# Predictions of a model fitted to DFT for known or invented materials (not first-principles results)

interface of Si1−xGex (x = 0.03125) with Si1−xGex (x = 0.34375), pseudomorphic on GaAs(001) by ML-HSE06 with spin–orbit coupling (remark: this method failed a lab check) -> electron barrier from the first layer into the second 0.26 eV
MgCdCu2P8Au2 (#1), phosphorus vacancy by ML-DD-RSH-CAM (remark: further charges may be stable) -> transition level above valence band (+1/0) 0.62 eV
interface of GaAs1−xSbx (x = 0.5) with AlAs1−xSbx (x = 0.1875), pseudomorphic on InP(001) by ML-HSE06 with spin–orbit coupling (remark: this method failed a lab check) -> hole barrier from the first layer into the second 0.63 eV
amorphous Hf65Al35 oxynitride with 11% N by ML-r2SCAN with HSE06's shift (remark: a learned potential made the glass; this method failed a lab check) -> estimated Tauc gap 4.52 eV
amorphous LuLaO3 on GaN by ML-r2SCAN with hybrid band edges (remark: a learned potential made the glass; this method failed a lab check) -> electron barrier 1.59 eV
NbMg3O5 (#2), 300 K by ML-r²SCAN -> isotopically pure lattice thermal conductivity 7.4 W/(m K)
Li2ScYSrN5(0001) surface (#160) by ML-RPBE -> adsorption energy of O by RPBE 0.54 eV
ZnCd3Se4 (P-43m), (110) surface by ML-r²SCAN -> ionization potential 5.97 eV
SnLaO4(010) surface (#12), from the bulk band edges by ML-r2SCAN+U -> ionization potential 5.55 eV
CoScO3 (#206) by ML-r2SCAN+rVV10, quasi-harmonic to first order -> mean linear thermal expansion at 300 K by r2SCAN 6.2 10⁻⁶/K
Zr7Li (P4/mmm) by ML-r²SCAN -> formation energy 0.08 eV/atom
amorphous Si54P27Ga19 oxide by ML-r²SCAN (remark: a learned potential made the glass) -> static dielectric constant 4.61
Ru3Si (P4/mmm), (100) surface by ML-r²SCAN -> work function 4.45 eV
interface between Ti3Pt5 and InP(110) by ML-r²SCAN -> interface energy 0.77 J/m²
C10H12CoN2O8S2 (C2/c), (10-2) surface, from the bulk band edges by ML-HSE06 -> ionization potential 6.49 eV
P6/mmm LaCu2(10-11) on Pm-3m ScF3(110) by ML-r2SCAN+rVV10 with HSE06 band edges (remark: this method failed a lab check) -> electron barrier 1.49 eV
VSi2 on GaSb(110) by ML-r²SCAN -> interface energy 1.57 J/m²
ordered NbSe0.25S0.75(0001) surface (#187) by ML-r²SCAN -> work function 5.02 eV
NaAsTe (#148), pair of Te_Na and Na_Te antisite defects, charge: 0 by ML-r2SCAN+rVV10 -> energy to exchange two nearby atoms 1.94 eV
VCoPO6 (P-1), (010) surface, from the bulk band edges by ML-HSE06 -> ionization potential 7.94 eV
Mn7Mg2Hf5C4 (#164) by ML-r²SCAN -> shear modulus 85 GPa
ZnLa2CaN (#123), neutral nitrogen vacancy, nitrogen-rich environment by ML-r2SCAN+rVV10 -> formation energy 3.52 eV
LaSF(001) covered by Ta2B(001) by ML-r2SCAN+rVV10 (remark: this method failed a lab check) -> work of separation 2.30 J/m²
amorphous Ti68Si20Fe12 oxide by ML-r2SCAN+rVV10 (remark: a learned potential made the glass) -> formation energy -3.10 eV/atom